These calculated values have been blurred a little, so none is exact.

If you need the migration barrier (in all three dimensions) for Ag migration by the interstitial mechanism in GaP (F-43m, zinc-blende, charge +1), approximate HSE06 hybrid DFT gives 0.47 eV.
In the case of vacancy-assisted diffusion of substitutional F on O sites in hafnium dioxide (HfO₂) (No. 29, polar orthorhombic, singly positive) (remark: At the highest saddle the closed shell isn't the lowest electronic state; If the spin changes on the way, to 2 unpaired electrons, the barrier in r2SCAN could be as low as 2.42 eV; If the spin changes on the way, to 2 unpaired electrons, the barrier in HSE06 could be as low as 2.57 eV; In r2SCAN, in the smaller cell, this record's own spin lies at only 1.73 eV at the highest saddle of the path with 2 unpaired electrons), the migration barrier (along [0 0 1]) from approximate r2SCAN meta-GGA is 2.6 eV.
Estimated migration barrier (within the (0 0 1) plane) for Hf migration by the interstitial mechanism in BeO (P63mc, wurtzite, charge +2) (approximate r2SCAN meta-GGA): 2.10 eV.
With the approximate r2SCAN meta-GGA functional, the migration barrier (in all three dimensions) for La hopping between interstitial positions in gallium(III) arsenide (GaAs) (No. 216, zinc-blende, triply positive) works out to 1.3 eV.
Based on approximate r2SCAN meta-GGA, the migration barrier (in all three dimensions) for Ru hopping between interstitial positions in germanium (Ge) (No. 227, diamond-cubic, net charge 0, unpaired electrons: 2) is estimated at about 0.85 eV.
The migration barrier (within the (0 1 0) plane) obtained with approximate HSE06 hybrid DFT for In migration by the vacancy mechanism in HfO2 (Pca21, polar orthorhombic, on Hf's site, paired with a vacancy of Hf, charge -5) (remark: The guest and the vacancy have formal charges of one sign, so they may repel, and be kept together only by the definition; The r2SCAN search in 96 sites also met a path whose top is at only about 2.2 eV) is 2.67 eV.
The approximate HSE06 hybrid DFT migration barrier (in all three dimensions) for Be hopping between interstitial positions in zinc telluride (ZnTe) (No. 216, zinc-blende, doubly positive) is about 0.7 eV.
The short answer is that the approximate r2SCAN meta-GGA migration barrier (within the (1 1 0) plane) for F hopping between interstitial positions in strontium titanium oxide (SrTiO₃) (No. 140, tetragonal, singly negative) is about 0.56 eV.
In the approximate HSE06 hybrid DFT description of La hopping between interstitial positions in hafnium dioxide (HfO₂) (No. 29, polar orthorhombic, triply positive) (remark: In r2SCAN a form with the displaced host atom further from the guest, or the host further rearranged, lies up to 0.3 eV below the lowest compact form; The r2SCAN search in 96 sites also met a path whose top is at only about 2.9 eV), the migration barrier (along [0 0 1]) is about 3.2 eV.
Estimated migration barrier (in all three dimensions) for vacancy-assisted diffusion of substitutional Ga on Co sites in cobalt disilicide (CoSi₂) (No. 225, fluorite-type) (approximate r2SCAN meta-GGA): about 3.55 eV.
System: Ga hopping between interstitial positions in elemental silicon (Si) (No. 227, diamond-cubic, singly positive); functional: approximate r2SCAN meta-GGA; migration barrier (in all three dimensions): 1.19 eV.
The approximate r2SCAN meta-GGA result for the migration barrier (in all three dimensions) of vacancy-assisted diffusion of substitutional F on O sites in yttrium(III) oxide (Y₂O₃) (No. 206, bixbyite, singly positive) is about 2.02 eV.
Checked the approximate r2SCAN meta-GGA migration barrier (in all three dimensions) for Ti hopping between interstitial positions in aluminium arsenide (AlAs) (No. 216, zinc-blende, singly positive, unpaired electrons: 3) and got 2.59 eV.
